LiYGeO4 [R3]; ML-r²SCAN shifted to the HSE06 gap; ideal solar cell efficiency for a 0.5 μm thick absorber with direct absorption only: 0 %